Neural-network predictions.

Calculations on LaMgCuGa₂ (I4̄m2, No. 119) with ML-DFT-r2SCAN yield a permittivity at 633 nm (ε2) of 17.3.

Calculations on BaCaPt₈B₂ (P6/mmm, No. 191) with ML-DFT-r2SCAN yield a permittivity at 633 nm (ε2) of 21.0.

Calculations on LaMg₂Ga₄ (R3̄m, No. 166) with ML-DFT-r2SCAN yield a permittivity at 633 nm (ε2) of 27.9.

With ML-DFT-r2SCAN, we obtain for La2NiPtCu4 (Amm2) a permittivity at 633 nm (ε2) of 18.5.

With ML-DFT-r2SCAN, we obtain for ordered Mg₀.₂₅Zn₀.₇₅Rh (Pmmm, No. 47) a permittivity at 633 nm (ε2) of 11.3.

With ML-DFT-r2SCAN, we obtain for Hf6Zn5Al (Immm) a permittivity at 633 nm (ε2) of 27.9.

Calculations on Ba2PdGaLi2 (P3) with ML-DFT-r2SCAN yield a permittivity at 633 nm (ε2) of 10.4.

With ML-DFT-r2SCAN, we obtain for Cr₂Pd₅Pt (Pbam, No. 55) a permittivity at 633 nm (ε2) of 19.5.

Calculations on Sb₂In₂Au (C2/m, No. 12) with ML-DFT-r2SCAN yield a permittivity at 633 nm (ε2) of 27.8.

With ML-DFT-r2SCAN, we obtain for Fe₇Co₂ (P3̄m1, No. 164) a permittivity at 633 nm (ε2) of 19.9.

With ML-DFT-r2SCAN, we obtain for GeTa₂Nb₅ (I4/mmm, No. 139) a permittivity at 633 nm (ε2) of 21.3.

Calculations on LaScMgFe (F-43m) with ML-DFT-r2SCAN yield a permittivity at 633 nm (ε2) of 18.1.

Calculations on Fe₄Pt₂AlSi (P4/mmm, No. 123) with ML-DFT-r2SCAN yield a permittivity at 633 nm (ε2) of 20.1.

Calculations on MgCeIr (C2/m, No. 12) with ML-DFT-r2SCAN yield a permittivity at 633 nm (ε2) of 18.2.

Calculations on Y₅Ni₂Ge₅ (C2/m, No. 12) with ML-DFT-r2SCAN yield a permittivity at 633 nm (ε2) of 15.9.

Calculations on Sc6AlGaIr (P6422) with ML-DFT-r2SCAN yield a permittivity at 633 nm (ε2) of 17.8.